* monoclinic PtFe₂(AsO₄)₂ in P2₁/c: ML-r2SCAN+U distance to the next valence band of its spin 0.005 eV
* orthorhombic TbCoO₃ in Cmcm: ML-r2SCAN+U distance to the next valence band of its spin 0.018 eV
* monoclinic C₁₃H₈ClCuP₅O in P2₁/m: ML-r2SCAN+rVV10 distance to the next valence band of its spin 0.009 eV
* monoclinic CrLuCl₆ in C2: ML-r2SCAN+rVV10 distance to the next valence band of its spin 0.051 eV
* triclinic CrBi₂B₂NO₁₀ in P-1: ML-r2SCAN+U distance to the next valence band of its spin 0.111 eV
* orthorhombic Y₃Ti₄Ni₂F₂₆ in Pmmn: ML-r2SCAN+U distance to the next valence band of its spin 0.003 eV
* orthorhombic CeMnO₃ in Cmcm: ML-r2SCAN+U distance to the next valence band of its spin 0.048 eV
* orthorhombic CoF₃ in Pnma: ML-r2SCAN meta-GGA distance to the next valence band of its spin 0.000 eV
* triclinic CaMgNi(PO₄)₂ in P-1: ML-r2SCAN+U distance to the next valence band of its spin 0.013 eV
* triclinic KMnHAs₃O₁₀ in P-1: ML-r2SCAN+U distance to the next valence band of its spin 0.631 eV
* rhombohedral Fe₃V₂W(AsO₄)₆ in R3: ML-r2SCAN+U distance to the next valence band of its spin 0.010 eV
* monoclinic Ca₂NpMoO₆ in P2₁/c: ML-r2SCAN+U distance to the next valence band of its spin 0.006 eV
* monoclinic HfCu₂As₂W₂S₁₇ in C2/m: ML-r2SCAN meta-GGA distance to the next valence band of its spin 0.009 eV
* Co2Te3O8 in Pmn21: ML-r2SCAN+U distance to the next valence band of its spin 0.005 eV
* triclinic MgNi₂(AsO₄)₂ in P1: ML-r2SCAN+U distance to the next valence band of its spin 0.050 eV
* monoclinic CuSnP₂O₇ in C2/c: ML-r2SCAN meta-GGA distance to the next valence band of its spin 0.014 eV